Estimated by a model fitted to DFT

According to estimated r2SCAN+rVV10, Pm-3m ZrRh3(100) on F-43m GaAs(100) (remark: this method failed a lab check: work of separation) has a work of interfacial separation of 3.6 J/m².

According to estimated r2SCAN+rVV10, a P63/mmc lithium peroxide (10-12)/I4/mmm Rb2CaH4(001) junction has a work of interfacial separation of 0.7 J/m².

According to estimated r2SCAN+rVV10, Fm-3m Rh2P(111) on P63/mmc Zr(0001) has a work of interfacial separation of 3.8 J/m².

At the estimated r2SCAN+rVV10 level, a Pm-3m VTc(111)/P-6m2 tungsten mononitride (10-10) junction shows a work of interfacial separation of 3.4 J/m².